Estimated by a model fitted to DFT

compound	functional	work of separation [J m-2]
Fd-3m YIr2(100) on Fm-3m Ir2P(100)	ML-predicted r²SCAN+rVV10	4.7